In0.6875Al0.3125As0.4375P0.5625/Al0.4375Ga0.5625As0.4375Sb0.5625 on InP(001) / ML-HSE06 with spin–orbit coupling (remark: this method failed a lab check) / CBO (Al₀.₄₃₇₅Ga₀.₅₆₂₅As₀.₄₃₇₅Sb₀.₅₆₂₅ − In₀.₆₈₇₅Al₀.₃₁₂₅As₀.₄₃₇₅P₀.₅₆₂₅) 0.45 eV
AlGaAs (Al fraction 0.5)/GaAsSb (Sb fraction 0.1875) heterostructure, (001) orientation, at the in-plane lattice constant of AlAs / ML-HSE06 with spin–orbit coupling (remark: this method failed a lab check) / CBO (GaAs₀.₈₁₂₅Sb₀.₁₈₇₅ − Al₀.₅Ga₀.₅As) -0.38 eV